Machine-learning estimates, not calculations

| formula | space group | case | theory | remark | result |
|---|---|---|---|---|---|
| monoclinic HfO2 | - | Fe on Hf's site next to Ta on Hf's site | surrogate HSE06 | - | binding energy evaluated at the conduction band's bottom -0.25 eV |
| wurtzite GaN | P63mc | Mn on Ga's site next to interstitial Cu | ML-predicted HSE06 | - | binding energy, neutral complex from neutral partners 2.65 eV |
| monoclinic ZrO2 | P21/c | W on the Zr sublattice adjacent to La on the Zr sublattice | estimated HSE06 | - | fixed-charge binding energy (q = -1) 0.18 eV |
| fluorite CeO2 | - | interstitial Mn next to one Ti atom in place of a host Ce atom | estimated HSE06 | shallow levels aren't counted | +1/0 level, VBM-referenced 2.8 eV |
| rutile SnO2 | - | nearest-neighbour configuration of a single Re atom replacing Sn and one Al atom in place of a host Sn atom | surrogate HSE06 | - | binding energy in the neutral charge state 2.65 eV |
| h-BN | - | C_N-F_i complex | ML-predicted HSE06 | - | binding energy with pair and constituents neutral 2.72 eV |
| α-quartz SiO2 | - | Sb_Si-Sb_Si complex | ML-predicted HSE06 | - | binding energy (Fermi level at mid-gap) 0.16 eV |
| sphalerite ZnSe | - | As_Zn-C_Se pair | ML-HSE06 | shallow levels aren't counted | (+1/0) level measured from the valence band maximum 0.36 eV |
| β-Ga2O3 | - | interstitial Mn atom paired with Mg substituting for Ga at nearest-neighbour distance | ML-estimated HSE06 | shallow levels aren't counted | ε(+2/+1) above the valence band maximum 1.89 eV |
| wurtzite AlN | P63mc | complex of a C atom occupying a N site and Nb on the Al site | estimated HSE06 | - | charge-conserving binding energy for C_N(-1) + Nb_Al(+1) → C_N–Nb_Al(0) 1.17 eV |
| YF3 | - | Au interstitial carrying total charge -1, orthorhombic | surrogate r2SCAN | - | energy barrier for diffusion (excluding formation) 0.96 eV |
| zinc-blende InP | - | C-on-In substitution in the first coordination shell of Mg occupying one In site | ML-HSE06 | - | neutral complex dissociation energy 1.76 eV |
| InGaZnO4 | P2/m | V_In defect next to a single In vacancy, an ordered alloy | ML-predicted HSE06 | - | pair binding energy (v_In(-3) + v_In(0) → v_In–v_In(-3)) 0.83 eV |
| diamond cubic Si | Fd-3m | interstitial vanadium (V, which isn't a vacancy) next to interstitial vanadium (V, which isn't a vacancy) | ML-estimated HSE06 | - | binding energy (positive if they attract) (vanadium_i(0) + vanadium_i(+1) → vanadium_i–vanadium_i(+1)) 1.26 eV |
| rutile GeO2 | P42/mnm | fluorine in place of one oxygen atom beside a carbon atom occupying a germanium site | ML-predicted HSE06 | - | binding energy evaluated at the valence band's top 0.67 eV |
| 4H-SiC | - | P_Si-V_C complex | ML-estimated HSE06 | shallow levels aren't counted | transition level for +2/+1 relative to the VBM 0.97 eV |
| zincite (ZnO) | - | nearest-neighbour pair of one Ga atom in place of a host Zn atom and Sn on the Zn sublattice | ML-predicted HSE06 | - | stabilization energy of the pair in Ga_Zn(+1) + Sn_Zn(+1) + e⁻ → Ga_Zn–Sn_Zn(+1) -0.05 eV |
| HfZrO4 | Pc | F_O-N_i pair, an ordered alloy | estimated HSE06 | - | energy lowering upon pairing, F_O(-1) + N_i(-1) → F_O–N_i(-2) 0.95 eV |
| sinoite (Si2N2O) | - | W on Si's site next to interstitial Li | ML-predicted HSE06 | - | binding energy (positive if they attract) (Fermi level at the conduction band's bottom) 0.24 eV |
| CaF2 | Fm-3m | nearest-neighbour pair of one Br atom in place of a host F atom and Al at a site normally held by Ca | ML-predicted HSE06 | shallow levels aren't counted | +1/0 level below the conduction band minimum 1.05 eV |
| bulk 2H-MoS2 | - | interstitial H as a nearest neighbour of Ga occupying one Mo site | ML-HSE06 | shallow levels aren't counted | position of the -1/-2 level above the VBM 0.87 eV |
| TiO2 | I41/amd | Bi migration by the interstitial mechanism, anatase, charge +3 | surrogate r2SCAN | - | migration barrier 1.44 eV |
| cubic Y2O3 | Ia-3 | nearest-neighbor pair of substitutional K on the Y sublattice and F replacing an O atom | ML-estimated HSE06 | - | binding energy for all-neutral constituents 4.75 eV |
| α-Al2O3 | - | lithium at an aluminum site paired with interstitial oxygen | estimated HSE06 | shallow levels aren't counted | transition level above valence band (-1/-2) 2.45 eV |